Estimates, from a fitted model

For each compound: ML-estimated highest phonon frequency [THz]; ML-estimated atomic volume [Å³]; ML-estimated Young's modulus E [GPa]
Mn₂SiS₀.₈Se₃.₂ = 14.5 23 57
Ga2CrO6 = 29.9 12.8 96
Na₀.₉K₀.₁Ge (I4₁/acd) = 9.21 26 27.5
BeAl1.9917Cr0.006Mn0.0007Fe0.0016O4 = 27.0 8.1 397
KNa₂ScF₆ = 16.6 14.6 58
Zr₂Se₃ = 7.55 23 96
AgPdS₂O₈ (P2₁/c) = 36.0 13.3 39.5
CuO3Pb = 18.8 13.1 75
Lu0.79Dy0.21VO4 = 27.2 13.0 143
BeAl1.9917Cr0.0067Fe0.0015As0.0001O4 (Pnma) = 27.2 8.1 399
Ni2SnSe4 = 7.46 19.9 71
Si₂Ce₀.₀₆Nd₀.₉₄Ir₂ = 13.2 16.8 239
Cs₃TiCd₂I₉Br₃ = 6.74 42 14.6
Ba₂MgMoS₆ = 13.7 24 68
Zn₀.₇Sr₀.₃Te = 5.83 30 48.7
Mg2(BO3)(OH) = 89.7 8.8 137